Estimated by a model fitted to DFT

ML-predicted r2SCAN+rVV10 gives I4/mcm Ta5Si3(211) on Im-3m Fe(110) a work of separation W_sep of 4.2 J m-2. ML-predicted r2SCAN+rVV10 predicts that orthorhombic TiB(101) on cubic Nb3Te(100) has a work of separation W_sep of 3.97 J m-2. ML-predicted r2SCAN+rVV10 gives P-6m2 WN(10-10) on Ibam SiSe2(010) (remark: this method failed a lab check: work of separation) a work of separation W_sep of 0.39 J m-2. ML-predicted r2SCAN+rVV10 predicts that hexagonal WB2(0001) on cubic ThN(111) has a work of separation W_sep of 4.07 J m-2.